Estimated by a model fitted to DFT

{"formula": "Nd(0001) (P6_3/mmc)/LaVO4(001) (P2_1/c)", "xc": "estimated r2SCAN+rVV10", "remark": "this method failed a lab check: work of separation", "work of separation W_sep [J m-2]": 1.67}
{"formula": "Rh2P(110) (Fm-3m)/SrNbO3(010) (Pnma)", "xc": "estimated r2SCAN+rVV10", "work of separation W_sep [J m-2]": 2.14}
{"formula": "Mg(0001)/C-terminated WC(0001)", "xc": "estimated r2SCAN+rVV10", "remark": "this method has passed no lab check, and failed one on pairs that react", "work of separation W_sep [J m-2]": 4.39}
{"formula": "W2C(111) (Pbcn)/Rb2SnCl6(100) (Fm-3m)", "xc": "estimated r2SCAN+rVV10", "remark": "this method failed a lab check: work of separation", "work of separation W_sep [J m-2]": 0.68}
{"formula": "SrMg(110) (Pm-3m)/SiC(110) (F-43m)", "xc": "estimated r2SCAN+rVV10", "remark": "this method failed a lab check: work of separation", "work of separation W_sep [J m-2]": 2.14}
{"formula": "Fm-3m Ag(111) on Fm-3m Cs2TeCl6(110)", "xc": "estimated r2SCAN+rVV10", "remark": "this method failed a lab check: work of separation", "work of separation W_sep [J m-2]": 0.34}
{"formula": "Fm-3m SnF3(100) on Pa-3 PtAs2(100)", "xc": "estimated r2SCAN+rVV10", "work of separation W_sep [J m-2]": 0.5}
{"formula": "Hf3Al3C5(0001) (P6_3/mmc)/BaTe2(100) (I4/mcm)", "xc": "estimated r2SCAN+rVV10", "remark": "this method failed a lab check: work of separation", "work of separation W_sep [J m-2]": 1.96}
{"formula": "Ru5Si3(100) (Pbam)/TiAl3(101) (I4/mmm)", "xc": "estimated r2SCAN+rVV10", "work of separation W_sep [J m-2]": 5.34}
{"formula": "Hf(10-10) (P6_3/mmc)/Zn(0001) (P6_3/mmc)", "xc": "estimated r2SCAN+rVV10", "work of separation W_sep [J m-2]": 2.87}
{"formula": "BaZrO3(100) (Pm-3m)/Ag2O(100) (Pn-3m)", "xc": "estimated r2SCAN+rVV10", "work of separation W_sep [J m-2]": 1.78}
{"formula": "TiO(20-1) (C2/m)/Co(0001) (P6_3/mmc)", "xc": "estimated r2SCAN+rVV10", "work of separation W_sep [J m-2]": 3.49}
{"formula": "Im-3m V(110) on I-42d AgInS2(101)", "xc": "estimated r2SCAN+rVV10", "remark": "this method failed a lab check: work of separation", "work of separation W_sep [J m-2]": 3.13}
{"formula": "ScNbO4(110) (P2/c)/Sc4C3(110) (I-43d)", "xc": "estimated r2SCAN+rVV10", "work of separation W_sep [J m-2]": 2.45}
{"formula": "Re(10-10) (P6_3/mmc)/Ti6O(10-10) (P-31c)", "xc": "estimated r2SCAN+rVV10", "work of separation W_sep [J m-2]": 4.96}
{"formula": "NbB(010) (Cmcm)/Cs2PtCl6(100) (Fm-3m)", "xc": "estimated r2SCAN+rVV10", "remark": "this method failed a lab check: work of separation", "work of separation W_sep [J m-2]": 0.55}
{"formula": "P63/mmc TiSe(10-10) on Fm-3m Li3Sb(100)", "xc": "estimated r2SCAN+rVV10", "remark": "this method failed a lab check: work of separation", "work of separation W_sep [J m-2]": 0.57}
{"formula": "NbSe2(0001) (P6_3/mmc)/Bi(0001) (R-3m)", "xc": "estimated r2SCAN+rVV10", "work of separation W_sep [J m-2]": 0.52}
{"formula": "Fm-3m Al(100) on F-43m HfPdSn(100)", "xc": "estimated r2SCAN+rVV10", "remark": "this method failed a lab check: work of separation", "work of separation W_sep [J m-2]": 2.6}
{"formula": "Zn(0001) on NbC(001) (rock salt structure)", "xc": "estimated r2SCAN+rVV10", "remark": "this method has passed no lab check, and failed one on pairs that react", "work of separation W_sep [J m-2]": 1.5}
{"formula": "Mo3Ga(110) (Pm-3n)/Au(100) (Fm-3m)", "xc": "estimated r2SCAN+rVV10", "work of separation W_sep [J m-2]": 3.61}
{"formula": "YZn(110) (Pm-3m)/W5Si3(110) (I4/mcm)", "xc": "estimated r2SCAN+rVV10", "work of separation W_sep [J m-2]": 3.37}
{"formula": "ScSb(100) (Fm-3m)/Al4C3(0001) (R-3m)", "xc": "estimated r2SCAN+rVV10", "remark": "this method failed a lab check: work of separation", "work of separation W_sep [J m-2]": 0.7}
{"formula": "Hf5Ge3(10-10) (P6_3/mcm)/HfO2(111) (Fm-3m)", "xc": "estimated r2SCAN+rVV10", "remark": "this method failed a lab check: work of separation", "work of separation W_sep [J m-2]": 1.96}
{"formula": "P42/mnm MnO2(100) on Fm-3m CsH(100)", "xc": "estimated r2SCAN+rVV10", "work of separation W_sep [J m-2]": 0.94}
{"formula": "Bi3Se4(0001) (R-3m)/NbTe2(20-1) (C2/m)", "xc": "estimated r2SCAN+rVV10", "work of separation W_sep [J m-2]": 0.25}
{"formula": "CoAl(110)/B-terminated MgB2(0001)", "xc": "estimated r2SCAN+rVV10", "remark": "this method has passed no lab check, and failed one on pairs that react", "work of separation W_sep [J m-2]": 4.77}
{"formula": "Pm-3m ScPt3(100) on Fm-3m TbN(100)", "xc": "estimated r2SCAN+rVV10", "remark": "this method failed a lab check: work of separation", "work of separation W_sep [J m-2]": 2.39}
{"formula": "Ti3Al(0001) (P6_3/mmc)/AgGaS2(103) (I-42d)", "xc": "estimated r2SCAN+rVV10", "remark": "this method failed a lab check: work of separation", "work of separation W_sep [J m-2]": 2.78}
{"formula": "Co2FeAl(111) (Fm-3m)/LaPd3(111) (Pm-3m)", "xc": "estimated r2SCAN+rVV10", "work of separation W_sep [J m-2]": 2.88}
{"formula": "P-43m Cu3VS4(110) on P-4m2 Si3Ge(112) [diamond structure (110)]", "xc": "estimated r2SCAN+rVV10", "work of separation W_sep [J m-2]": 1.25}
{"formula": "ZrSi(001) (Cmcm)/AgGaSe2(101) (I-42d)", "xc": "estimated r2SCAN+rVV10", "remark": "this method failed a lab check: work of separation", "work of separation W_sep [J m-2]": 1.49}